Compound; Space group; System; Method; Remark; Defect formation energy at mid-gap [eV]
ZnAs2O4; #135; point defect O_{i}, optimal growth conditions for forming the defect; ML-r²SCAN with HSE06 band edges; further charges may be stable; 1.8
baryte (BaSO4); -; point defect H_{O}, optimal growth conditions for forming the defect; ML-r²SCAN with HSE06 band edges; further charges may be stable; 1.6
CdGeAs2; #122; point defect C_{As}, optimal growth conditions for forming the defect; ML-r²SCAN with HSE06 band edges; further charges may be stable; 2.5
Gd3YO6; #206; point defect H_{i}, optimal growth conditions for forming the defect; ML-r²SCAN with HSE06 band edges; further charges may be stable; 0.9